Properties predicted by machine learning for possibly hypothetical materials.

AlAsO₄ [P3₁21, No. 152], N_O | ML-r2SCAN with HSE06 band edges (remark: further charges may be stable) | transition level ε(+/0) measured from the VBM: 1.4 eV